Machine-learning estimates for real and hypothetical materials (not calculations):

We ran ML-r²SCAN on Fe0.73In0.14Ta0.07B0.06 glass (remark: a learned potential made the glass; the modulus is about 15% above a fully relaxed glass's) and found that its elastic modulus is 115 GPa. We ran ML-r²SCAN on BeIn4As4Te (Imm2) and found that its formation energy is -0.4 eV per atom. When Ti and Si on each other's sites in Ti2Ta3Si4 (P21/c) (charge: 0) is calculated with ML-r²SCAN, the close anti-site pair energy is 3.4 eV. We ran ML-HSE06 on the (011) surface of RuONCl3 (Cmcm) (from the bulk band edges) and found that its ionization energy is 7.9 eV. When the (301) surface of Li2Ni3SiO6 (C2/m) is calculated with ML-r2SCAN+rVV10, the surface energy γ is 1.3 J m-2. When a Sc-on-Cu antisite defect in BaScCuS3 (Cmcm) is calculated with ML-HSE06 (remark: further charges may be stable), the (+1/0) CTL above the VBM is 1.8 eV. When In2Cu4SnBi (P4/mmm) is calculated with ML-r²SCAN, the formation energy is 0.1 eV per atom. We ran ML-r2SCAN+rVV10 on PaBr3Cl (Cmcm) and found that its conduction-band effective mass is 14 m0.